These calculated values have been blurred a little, so none is exact

[approximate HSE06 hybrid DFT] zincblende Si0.5Ge0.5, As-F pair (As_Si–F_i), an ordered alloy (remark: As_Si–F_i(+2) can rearrange into a lower defect): transition level above valence band (+2/0) = 0.14 eV
[approximate HSE06 hybrid DFT] zinc-blende InP (F-43m), P on In's site: transition level above valence band (+2/+1) = 0.73 eV
[approximate HSE06 hybrid DFT] sinoite (disilicon dinitride oxide), nitrogen–silicon divacancy (V_N–V_Si) (remark: v_N–v_Si(-2) can rearrange into a lower defect; v_N–v_Si(-3) can rearrange into a lower defect; v_N–v_Si(-3) may not be converged; v_N–v_Si can rearrange into a lower defect): transition level above valence band (-2/-3) = 3.85 eV
[approximate HSE06 hybrid DFT] m-hafnia, Sn-Cu pair (Sn_Hf–Cu_i) (remark: some electrons of Sn_Hf–Cu_i(-3) may be the host's own; the host may rearrange around Sn_Hf–Cu_i(-3)): transition level above valence band (-1/-3) = 4.81 eV
[approximate HSE06 hybrid DFT] wurtzite GaN (P63mc), As on N's site next to C on N's site: transition level above valence band (+3/+2) = 0.26 eV
[approximate HSE06 hybrid DFT] gallium(III) arsenide, Ga-O pair (Ga_As–O_As): transition level above valence band (0/-1) = 0.68 eV
[approximate HSE06 hybrid DFT] beta-gallium(III) oxide (C2/m, no. 12), Be-Be pair (Be_Ga–Be_Ga) (remark: the host may rearrange around Be_Ga–Be_Ga(+2); the host may rearrange around Be_Ga–Be_Ga(+1)): transition level above valence band (+2/+1) = 0.51 eV
[approximate HSE06 hybrid DFT] bixbyite indium(III) oxide (Ia-3, no. 206), N-Zn pair (N_O–Zn_In): transition level above valence band (+2/+1) = 1.43 eV
[approximate HSE06 hybrid DFT] 4H-silicon carbide, N-Sc pair (N_C–Sc_Si) (remark: at or just beyond a band edge in HSE06): transition level above valence band (+1/0) = 0.19 eV
[approximate HSE06 hybrid DFT] zinc(II) oxide, Cu-Na pair (Cu_Zn–Na_Zn): transition level above valence band (0/-1) = 0.14 eV
[approximate HSE06 hybrid DFT] beta-silicon nitride, N-site vacancy (V_N): transition level above valence band (-2/-3) = 5.14 eV
[approximate HSE06 hybrid DFT] silicon, substitutional Ag dopant (Ag_Si): transition level above valence band (-1/-2) = 1.56 eV
[approximate HSE06 hybrid DFT] rhombohedral LAO, Sr-vacancy pair (Sr_La–V_La) (remark: Sr_La–v_La(-2) has rearranged away from the named sites; the host may rearrange around Sr_La–v_La(-2)): transition level above valence band (-2/-3) = 1.32 eV
[approximate HSE06 hybrid DFT] MgO (Fm-3m), Ti on Mg's site next to interstitial H: transition level above valence band (+3/+2) = 2.77 eV
[approximate HSE06 hybrid DFT] rutile GeO2 (P42/mnm), Ga on Ge's site next to N on O's site: transition level above valence band (-1/-2) = 3.23 eV
[approximate HSE06 hybrid DFT] alpha-quartz silicon dioxide (P3_221, no. 154), C-Na pair (C_O–Na_i) (remark: C_O–Na_i(+3) may not be converged; C_O–Na_i(+2) may not be converged; the host may rearrange around C_O–Na_i(+3)): transition level above valence band (+3/+2) = 0.9 eV
[approximate HSE06 hybrid DFT] alpha-aluminum oxide, C-Si pair (C_O–Si_Al) (remark: C_O–Si_Al(+5) has rearranged away from the named sites; C_O–Si_Al(+5) may not be converged; the host may rearrange around C_O–Si_Al(+5)): transition level above valence band (+5/+3) = 1.16 eV
[approximate HSE06 hybrid DFT] monoclinic zirconium dioxide, N-Nb pair (N_O–Nb_Zr) (remark: N_O–Nb_Zr(+6) may not be converged; N_O–Nb_Zr(+5) may not be converged): transition level above valence band (+6/+5) = 0.71 eV
[approximate HSE06 hybrid DFT] aluminum nitride, Ge-vacancy pair (Ge_Al–V_Al): transition level above valence band (0/-1) = 1.86 eV
[approximate HSE06 hybrid DFT] 2H-tungsten diselenide (P6_3/mmc, no. 194), selenium–tungsten divacancy (V_Se–V_W) (remark: a lower state of v_Se–v_W(-1) may be missing): transition level above valence band (0/-1) = 0.81 eV
[approximate HSE06 hybrid DFT] IGZO (P2/m, no. 10), W-vacancy pair (W_In–V_Zn), an ordered alloy: transition level above valence band (+1/0) = 2.66 eV
[approximate HSE06 hybrid DFT] cuprite (copper(I) oxide), Mg-Na pair (Mg_Cu–Na_Cu) (remark: the host may rearrange around Mg_Cu–Na_Cu(-1)): transition level above valence band (+1/-1) = 1.3 eV